# Machine-learning estimates for possibly hypothetical materials

At the ML-DD-r2SCANH with spin-orbit coupling level, xenotime-type LaPO4 shows an estimated band gap of 9.18 eV.
At the ML-hybrid DFT (HSE06) level, LuPaB4O10 (P-42_1c) shows an estimated band gap of 4.69 eV.
At the ML-GW (G0W0@HSE06) level, Tl2Ba2OTe2 (I4/mmm) shows an estimated band gap of 1.99 eV.
At the ML-hybrid DFT (HSE06) level, Ba3Nb2O8 (R-3m) shows an estimated band gap of 6.13 eV.
At the ML-hybrid DFT (HSE06) level, Ba2Mg17 (R-3m) shows an estimated band gap of 0.00 eV.
At the ML-hybrid DFT (HSE06) level, LaTe28Ir3Os9 (P-43m) shows an estimated band gap of 0.19 eV.
At the ML-GW (G0W0@r2SCAN) level, CsNaTlF3 (P6_3/mmc) shows an estimated band gap of 6.35 eV.
At the ML-hybrid DFT (HSE06) level, C5H8BrIN2OS (P-1) shows an estimated band gap of 3.53 eV.
According to ML-hybrid DFT (HSE06), Ga7Al24CrN32 (Cm) has an estimated band gap of 2.63 eV.
At the ML-evGW0 level, Sr3ScInSb4 (P2/m) shows an estimated band gap of 0.84 eV.
At the ML-hybrid DFT (HSE06) level, Li6O2(O2) (P2/m) shows an estimated band gap of 5.05 eV.
At the ML-hybrid DFT (HSE06) level, CuMn4O12 (C2) shows an estimated band gap of 1.85 eV.
According to ML-hybrid DFT (HSE06), Cs2W2USe6 (C2/m) has an estimated band gap of 1.33 eV.
According to ML-hybrid DFT (HSE06), BaYMg8BO13 (C2/c) has an estimated band gap of 4.74 eV.
According to ML-HSE06 with spin-orbit coupling, KGeBi3Te2 (R-3m) has an estimated band gap of 0.00 eV.
According to ML-hybrid DFT (HSE06), HgSiS3 (Pnma) has an estimated band gap of 2.70 eV.